Approximate values: calculated results with some random noise added.

This section concerns the C-doped a-Ti0.50Si0.50/Si contact (sample 3, dopant on Si site 2 in the film, coordination 4 Ti + 4 Si), whose segregation energy with respect to a bulk site in approximate r2SCAN (Ansatz, unrelaxed) is about 0.1 eV.
For the minimum energy found with respect to the nearest pair for charge +4 and defect–defect distance 4.36 Å of S on C's site next to S on C's site in 4H-SiC (P63mc) (remark: S_C–S_C(+4) may not be converged), approximate r2SCAN yields about -0.52 eV.
Q: What is the approximate r2SCAN impurity-vacancy binding energy (positive for attraction) for Ru-vacancy-assisted migration of Ru-site Re in hcp ruthenium (P63/mmc)? A: -0.01 eV.
In the approximate r2SCAN description of the Fe_Ga-C_O associate in monoclinic gallium oxide, the pairing energy for (C_O-Fe_Ga)^1- from C_O^1- + Fe_Ga^0 (positive if bound) is 0.4 eV.
The ΔEm for 3D migration obtained with approximate HSE06 for F_i diffusion in tetragonal strontium titanate (I4/mcm, 1+ charge state) (remark: r2SCAN's barrier changed by +0.56 eV from the smaller supercell to the larger, so it may not be converged in the cell's size; At the highest saddle the closed shell isn't the lowest electronic state) is 2.7 eV.
Evaluating the metastable (3+/2+) triple donor level above the valence band for Al on Ga's site next to N on O's site in InGaZnO4 (P2/m, an ordered alloy) with approximate r2SCAN gives about 0.18 eV.
Note on Pt alloyed with W (T = 750 K): ΔG_seg (bulk → GB) with approximate r2SCAN is about 0.18 eV.
Here the barrier height for holes going from MoSeS to Mo0.25W0.75S2 for 1L-MoxW1−xS2 (x = 0.25)/1L-MoSeS (remark: this method failed a lab check: barrier for holes) is given by approximate r2SCAN+rVV10 with HSE06 band edges as -0.62 eV.
Entry for the C-doped a-Zr0.50Si0.50/Si contact (sample 3, dopant on Si site 1 in plane 3, with 4 Si neighbors): approximate r2SCAN (VASP, relaxed) ΔΦBn = about 0.11 eV.
In the case of Mg-vacancy-assisted migration of Mg-site Zn in rock-salt magnesium oxide (Fm-3m, 2- charge state) (remark: 1 of the search's elastic bands or relaxations gave no result, which could hide a lower path), the ΔEm for 3D migration from approximate HSE06 is about 1.7 eV.
Within the approximate r2SCAN+rVV10 approximation, the work of interfacial separation per unit area for Ni(001) on S-ended Ti2SC(0001) (211 MAX structure) takes the value about 2.11 J/m².
